A fitted model's guesses for real and hypothetical materials.

Q: What does ML-RPBE give for the (110) surface of Dy4Co3Ga16 [P4/mmm]?
A: The RPBE adsorption energy of H is -0.40 eV.